CdC4N2H4F2 (C2/m) / ML-r2SCAN and r2SCAN+rVV10 / high-frequency dielectric constant ε∞ 2.73
Cs₂GeO₃ (Cmc2₁) / ML-r2SCAN / ε_elec from r2SCAN 2.92
Ga5As3Se3 (C2/m) / ML-r2SCAN / ε_elec from r2SCAN 9.0
LuCu₃O₃ (Im3̄) / ML-r2SCANh / high-frequency dielectric constant ε∞ 5.64
NaBa₄B₃N₆ (Im3̄m) / ML-r2SCAN / high-frequency dielectric constant ε∞ 4.10
CsBe₂I₅ (P31m) / ML-r2SCAN / ε_elec from r2SCAN 3.39
Rb₃Ta₃Te₂SO₁₈ (P1̄) / ML-r2SCAN / high-frequency dielectric constant ε∞ 3.58
Sr₂BeZrS₅ (Cmc2₁) / ML-r2SCAN and PBEsol+U / high-frequency dielectric constant ε∞ 6.42
BaPuV₂O₈ (C2/m) / ML-r2SCANh / high-frequency dielectric constant ε∞ 3.60
Pd3Pt(OH)6F2 (C2/m) / ML-r2SCAN / ε_elec from r2SCAN 5.54
CsRbIn₂S₄ (C2/c) / ML-r2SCAN / high-frequency dielectric constant ε∞ 4.06
TaVO₄ (P2₁/c) / ML-HSE06 / high-frequency dielectric constant ε∞ 5.24
Sr₂FeRuO₆ (P2₁/c) / ML-r2SCAN and HSE06 / high-frequency dielectric constant ε∞ 6.16
AsOClF₄ (I4cm) / ML-r2SCAN / ε_elec from r2SCAN 2.33
Cs₃CeO₄(OH)₂·3H₂O (C2/c) / ML-r2SCAN / high-frequency dielectric constant ε∞ 2.80
YAl₄N₅ (P2₁) / ML-HSE06 / high-frequency dielectric constant ε∞ 4.62
YAs3O9 (P21/m) / ML-r2SCAN / high-frequency dielectric constant ε∞ 3.04
ZnGa₂SiN₄ (Pmn2₁) / ML-HSE06 / high-frequency dielectric constant ε∞ 4.83
EuPb₂IF₅ (P4/nmm) / ML-HSE06 / high-frequency dielectric constant ε∞ 3.73
Ba2(H2SbF3)2(C2F4) (C2/c) / ML-r2SCAN and r2SCAN+rVV10 / high-frequency dielectric constant ε∞ 2.53
Zn₆Te₂SeS₃ (Aem2) / ML-r2SCAN / ε_elec from r2SCAN 6.48
In7Ga3Sn4Te6S10 (P21) / ML-r2SCAN / high-frequency dielectric constant ε∞ 9.0
PtScPaO6 (P21) / ML-r2SCAN / high-frequency dielectric constant ε∞ 6.11
Ca₆GeO₈ (Fm3̄m) / ML-HSE06 / high-frequency dielectric constant ε∞ 3.15
LuSc₃O₆ (Pcca) / ML-r2SCANh / high-frequency dielectric constant ε∞ 4.19
ZnTh(SO₄)₃ (R3c) / ML-HSE06 / high-frequency dielectric constant ε∞ 2.49
SnPTe3 (Pc) / ML-HSE06 / high-frequency dielectric constant ε∞ 12.9
Sr2Ga2Se6 (P21/c) / ML-r2SCAN / ε_elec from r2SCAN 6.17
Mn₂AlGe₂P₅S₄ (I2₁2₁2₁) / ML-r2SCAN / ε_elec from r2SCAN 8.6
Zn₂(SeO₃)F₂ (Pnma) / ML-r2SCAN / high-frequency dielectric constant ε∞ 3.22
Ni₃Ge₃AsF₁₇ (C2/m) / ML-r2SCAN and r2SCAN+rVV10 / high-frequency dielectric constant ε∞ 2.53
Si₃TeC₃ (P3) / ML-r2SCAN / high-frequency dielectric constant ε∞ 7.90